Machine-learning estimates (not simulated directly).

compound  space group  theory  T_lum (film thickness 10 nm) [%]
Sr4CuAgC2  Amm2  ML-DFT-r2SCAN  42.5
CeYCoCu2Ge2Ir  R3m, No. 160  ML-DFT-r2SCAN  29.8
BaMg2Cd12Bi3  P3m1, No. 156  ML-DFT-r2SCAN  14.6
HfIrAu  Cmcm, No. 63  ML-DFT-r2SCAN  24.8
NbMn2Ga5  I4/mmm  ML-DFT-r2SCAN  18.5
La2IrGa16  R3m, No. 160  ML-DFT-r2SCAN  12.8
KPd2Pb2  I4/mmm, No. 139  ML-DFT-r2SCAN  38.1
Y2Ga  I4/mmm, No. 139  ML-r2SCAN+rVV10  27.1
SrAu8Ga4  I4/mmm  ML-DFT-r2SCAN  25.3
Sr2Pd4In3Bi  P-3m1  ML-DFT-r2SCAN  40.9
HfFe4Zn2Ge  P4/mmm, No. 123  ML-DFT-r2SCAN  24.0
Y3Ir7Ga2  R-3m  ML-DFT-r2SCAN  16.7
ThHg2Sn  P4/mmm, No. 123  ML-DFT-r2SCAN  19.7
ScMgIrPd  P4mm, No. 99  ML-DFT-r2SCAN  33.6
Ba2Cu3Sb  P63/mmc  ML-DFT-r2SCAN  33.3
Ba8Ag3Sn16Ru4Au9  P-4m2  ML-DFT-r2SCAN  33.6
CaLaBi  P-3m1, No. 164  ML-r2SCAN+rVV10  38.1
La5Y3Se8  R-3m, No. 166  ML-DFT-r2SCAN  71.6
ErCu4Au  F-43m, No. 216  ML-DFT-r2SCAN  24.5
Cr5La6  Pmma, No. 51  ML-DFT-r2SCAN  22.2
Sr2NiPd2  Immm  ML-DFT-r2SCAN  33.3
Zr5In  P-62m, No. 189  ML-DFT-r2SCAN  19.2
V2ZnGa2  C2/m  ML-DFT-r2SCAN  19.5
Sc2Ir5AlB2  P4/mbm, No. 127  ML-DFT-r2SCAN  21.7